Calculated results with some random noise added

Q: What does approximate HSE06 give for the vacancy-Zr pair (VHf–ZrHf) in polar orthorhombic hafnia (space group Pca2_1) (remark: Zr_Hf–v_Hf(-4) may not be converged; Zr_Hf–v_Hf can rearrange into a lower defect; v_Hf(-4) may not be converged; v_Hf can rearrange into a lower defect)?
A: The binding energy of the complex for EF at the CBM (energy cost of separating the pair) is -0.11 eV.

Task: estimate the approximate HSE06 result for the W-C pair (WIn–CO) in bixbyite indium(III) oxide (space group Ia-3) (remark: a level of C_O–W_In may be missing).
Answer: binding energy of the complex for (C_O-W_In)⁺ from C_O²⁺ + W_In³⁺ + 4 e⁻ (energy cost of separating the pair) 2.76 eV

Task: estimate the approximate HSE06 result for the O-C pair (O_i–C_i) in diamond cubic silicon.
Answer: binding energy of the complex for (C_i-O_i)⁺ from C_i⁺ + O_i⁰ (energy cost of separating the pair) 1.32 eV

Task: estimate the approximate HSE06 result for Mg on Al's site next to interstitial H in α-Al2O3 (space group R-3c).
Answer: binding energy of the complex for (Mg_Al-H_i)²⁺ from Mg_Al⁺ + H_i⁺ (energy cost of separating the pair) 0.54 eV

Q: What does approximate HSE06 give for a titanium–oxygen divacancy (VTi–VO) in tetragonal STO (space group I4/mcm) (remark: sensitive to the host's soft mode; the perfect host can distort, which the reference lacks; v_Ti can rearrange into a lower defect)?
A: The binding energy of the complex for (V_O-V_Ti)²⁻ from V_O²⁺ + V_Ti⁴⁻ (energy cost of separating the pair) is 1.11 eV.

Task: estimate the approximate HSE06 result for the Sn-As pair (SnGa–AsGa) in zinc-blende gallium(III) arsenide (space group F-43m).
Answer: binding energy of the complex for neutral defects (energy cost of separating the pair) 0.39 eV

Task: estimate the approximate HSE06 result for the vacancy-N pair (VB–NB) in hexagonal boron nitride (remark: the host may rearrange around N_B–v_B(-3); N_B–v_B(-3) may not be converged; v_B(-3) may not be converged; v_B can rearrange into a lower defect).
Answer: binding energy of the complex for (N_B-V_B)³⁻ from N_B⁰ + V_B³⁻ (energy cost of separating the pair) 0.97 eV

Q: What does approximate HSE06 give for the S-P pair (SC–PSi) in 4H-silicon carbide?
A: The binding energy of the complex for neutral defects (energy cost of separating the pair) is 1.66 eV.

Task: estimate the approximate HSE06 result for the N-Li pair (NO–LiZn) in InGaZnO4 (IGZO) (space group P2/m) (an ordered alloy).
Answer: binding energy of the complex for EF at midgap (energy cost of separating the pair) -0.12 eV

Task: estimate the approximate HSE06 result for the Zn-Cl pair (ZnGa–ClO) in β-gallium(III) oxide (space group C2/m).
Answer: binding energy of the complex for (Cl_O-Zn_Ga)⁰ from Cl_O⁺ + Zn_Ga⁻ (energy cost of separating the pair) 1.06 eV

Task: estimate the approximate HSE06 result for the F-N pair (F_i–N_O) in monoclinic zirconium dioxide (remark: N_O–F_i(0) can rearrange into a lower defect; N_O–F_i can rearrange into a lower defect; F_i can rearrange into a lower defect).
Answer: binding energy of the complex for (N_O-F_i)⁰ from N_O⁺ + F_i⁻ (energy cost of separating the pair) 1.58 eV

Task: estimate the approximate HSE06 result for the Na-Ag pair (NaCd–AgCd) in cubic cadmium telluride.
Answer: binding energy of the complex for (Ag_Cd-Na_Cd)²⁻ from Ag_Cd⁻ + Na_Cd⁻ (energy cost of separating the pair) -0.32 eV

Q: What does approximate HSE06 give for the vacancy-Nb pair (VTi–NbTi) in rutile titania (remark: sensitive to the host's soft mode; the host may rearrange around Nb_Ti–v_Ti(+1); the host may rearrange around v_Ti(0))?
A: The binding energy of the complex for Fermi level at the host's own trapped hole's level (energy cost of separating the pair) is 0.13 eV.

Task: estimate the approximate HSE06 result for the H-vacancy pair (H_i–V_Hf) in ordered Hf0.5Zr0.5O2 (space group Pc) (an ordered alloy) (remark: v_Hf can rearrange into a lower defect).
Answer: binding energy of the complex for (V_Hf-H_i)³⁻ from V_Hf⁴⁻ + H_i⁺ (energy cost of separating the pair) 2.49 eV

Task: estimate the approximate HSE06 result for the Mg-Fe pair (MgGa–FeGa) in wurtzite gallium(III) nitride (space group P6_3mc).
Answer: binding energy of the complex for neutral defects (energy cost of separating the pair) 0.73 eV

Q: What does approximate HSE06 give for N on S's site next to N on S's site in 2H-MoS2 (space group P63/mmc)?
A: The binding energy of the complex for (N_S-N_S)⁰ from N_S⁰ + N_S⁰ (energy cost of separating the pair) is 0.21 eV.

Q: What does approximate HSE06 give for the S-O pair (SN–ON) in 2H-aluminum nitride?
A: The binding energy of the complex for (O_N-S_N)⁰ from O_N⁻ + S_N⁺ (energy cost of separating the pair) is 1.24 eV.

Task: estimate the approximate HSE06 result for the vacancy-Y pair (VF–YCa) in fluorite calcium fluoride.
Answer: binding energy of the complex for Fermi level at the host's own trapped hole's level (energy cost of separating the pair) -0.38 eV

Q: What does approximate HSE06 give for the S-P pair (SGe–PGe) in diamond-cubic germanium (space group Fd-3m)?
A: The binding energy of the complex for neutral defects (energy cost of separating the pair) is 1.23 eV.

Task: estimate the approximate HSE06 result for the vacancy-Al pair (VO–AlLa) in hexagonal lanthana.
Answer: binding energy of the complex for neutral defects (energy cost of separating the pair) 0.25 eV